These calculated values have been blurred a little, so none is exact

o-HfO2 in Pca21, hafnium-site zirconium complexed with hafnium-site titanium (Zr(Hf)–Ti(Hf)) | approximate hybrid DFT (HSE06) | (-/0) CTL above the VBM: 3.62 eV